Machine-learning estimates, not calculations

1. tetragonal FePt (001) grown on hexagonal Ti (10-10): ML-predicted r²SCAN+rVV10 ideal work of separation (W_sep) 5.78 J/m2
2. hexagonal Re (0001) grown on tetragonal YSi2 (101): ML-predicted r²SCAN+rVV10 ideal work of separation (W_sep) 3.65 J/m2
3. P63/mmc Hf(10-11) on I4/mmm Cs2HgO2(001): ML-predicted r²SCAN+rVV10 (remark: this method failed a lab check: work of separation) ideal work of separation (W_sep) 0.59 J/m2
4. cubic Si (110) grown on cubic LaN (100): ML-predicted r²SCAN+rVV10 ideal work of separation (W_sep) 1.58 J/m2
5. I4/mcm Mo5Ge3(110) on Pnma NiSi(001): ML-predicted r²SCAN+rVV10 ideal work of separation (W_sep) 3.49 J/m2
6. face-centered cubic Pd (110) grown on B2 PrHg (100): ML-predicted r²SCAN+rVV10 ideal work of separation (W_sep) 4.62 J/m2
7. P41212 Ti5Si4(001) on Fm-3m RbBr(110): ML-predicted r²SCAN+rVV10 (remark: this method failed a lab check: work of separation) ideal work of separation (W_sep) 0.62 J/m2
8. rhombohedral HgIn (10-14) grown on tetragonal Ta2B (101): ML-predicted r²SCAN+rVV10 ideal work of separation (W_sep) 2.66 J/m2
9. NaCl-type PaN (111) grown on trigonal CaMg2Sb2 (0001): ML-predicted r²SCAN+rVV10 (remark: this method failed a lab check: work of separation) ideal work of separation (W_sep) 1.47 J/m2
10. NiAl (110) on zinc blende-type BN (110): ML-predicted r²SCAN+rVV10 (remark: this method failed its lab check) separation work 1.4 J/m2
11. P63/m Nb3Te4(10-10) on I-42d SiO2(001): ML-predicted r²SCAN+rVV10 (remark: this method failed a lab check: work of separation) ideal work of separation (W_sep) 1.26 J/m2
12. Zn (0001) on O-terminated PtCoO2 (0001): ML-predicted r²SCAN+rVV10 (remark: this method has passed no lab check, and failed one on pairs that react) separation work 2.69 J/m2
13. cubic ScAl3 (100) grown on tetragonal TaAs (001): ML-predicted r²SCAN+rVV10 ideal work of separation (W_sep) 3.75 J/m2
14. Cmcm SrSn(010) on Pn-3m Cu2O(111): ML-predicted r²SCAN+rVV10 (remark: this method failed a lab check: work of separation) ideal work of separation (W_sep) 1.53 J/m2
15. P4/mmm CuAu(001) on Pa-3 PdAs2(111): ML-predicted r²SCAN+rVV10 ideal work of separation (W_sep) 2.66 J/m2
16. B2 PrHg (110) grown on orthorhombic Nb5B6 (010): ML-predicted r²SCAN+rVV10 ideal work of separation (W_sep) 2.9 J/m2
17. hexagonal Ta2GaC (0001) grown on cubic GaN (111)A: ML-predicted r²SCAN+rVV10 (remark: this method failed a lab check: work of separation) ideal work of separation (W_sep) 5.2 J/m2
18. cubic CoAl (110) grown on tetragonal TiAl3 (112): ML-predicted r²SCAN+rVV10 ideal work of separation (W_sep) 3.5 J/m2
19. hexagonal Na3As (0001) grown on rhombohedral YOF (0001): ML-predicted r²SCAN+rVV10 ideal work of separation (W_sep) 0.33 J/m2
20. cubic ZnS (100) grown on tetragonal Ga2AsP (100) [zincblende (110)]: ML-predicted r²SCAN+rVV10 ideal work of separation (W_sep) 0.66 J/m2
21. P63/mmc Pm(0001) on Pm-3n Nb3Au(111): ML-predicted r²SCAN+rVV10 ideal work of separation (W_sep) 3.17 J/m2
22. Cmcm Pd3S(110) on Im-3m Ta(110): ML-predicted r²SCAN+rVV10 ideal work of separation (W_sep) 4.64 J/m2
23. L12-ordered CuAu3 (111) grown on hexagonal YB2 (10-11): ML-predicted r²SCAN+rVV10 ideal work of separation (W_sep) 2.49 J/m2
24. cubic CsPbF3 (100) grown on orthorhombic FeSe2 (001): ML-predicted r²SCAN+rVV10 ideal work of separation (W_sep) 0.4 J/m2
25. orthorhombic Nb2C (100) grown on tetragonal Ta2Si (101): ML-predicted r²SCAN+rVV10 ideal work of separation (W_sep) 4.07 J/m2
26. hexagonal MoS2 (0001) grown on orthorhombic AlInN2 (110) [wurtzite (10-10)]: ML-predicted r²SCAN+rVV10 ideal work of separation (W_sep) 0.64 J/m2
27. orthorhombic V6Si5 (011) grown on body-centered cubic K (110): ML-predicted r²SCAN+rVV10 ideal work of separation (W_sep) 0.94 J/m2
28. cubic CoSi (100) grown on cubic InAs (100): ML-predicted r²SCAN+rVV10 (remark: this method failed a lab check: work of separation) ideal work of separation (W_sep) 2.05 J/m2
29. body-centered cubic Mo (110) grown on hexagonal Sr (10-10): ML-predicted r²SCAN+rVV10 ideal work of separation (W_sep) 2.15 J/m2
30. Im-3m Fe(110) on F-43m InP(111)A: ML-predicted r²SCAN+rVV10 (remark: this method failed a lab check: work of separation) ideal work of separation (W_sep) 2.67 J/m2
31. hexagonal Ru (0001) grown on orthorhombic Cu2ZnSiS4 (010): ML-predicted r²SCAN+rVV10 (remark: this method failed a lab check: work of separation) ideal work of separation (W_sep) 1.67 J/m2
32. orthorhombic InS (010) grown on cuprite Cu2O (111): ML-predicted r²SCAN+rVV10 ideal work of separation (W_sep) 1.24 J/m2